Estimates, from a fitted model

# ML-estimated linear thermal expansion coefficient [ppm/K]; ML-estimated highest optical phonon frequency [cm⁻¹]; ML-estimated volume per atom V₀ [Å^3]; ML-estimated elastic modulus [gigapascals]; ML-estimated room-temperature thermal conductivity [W/(m K)]
Zr2Tl0.6Ga0.4C, 8 560 17.5 210 25.9
MnTeO4, 8.0 790 12.2 140 6.2
Sn0.89Zn0.11, 21 150 26 45 31.3
Co2CdO4, 6.8 660 10.4 170 7.8
Ca2DyNbO6, 10 770 13.1 200 2.18
rubidium tellurate, 27 800 19.5 38 1.53
ZrMoCe, 6.8 230 23 64 10.4
Ca4Nd3YO10, 11 630 14.9 160 1.46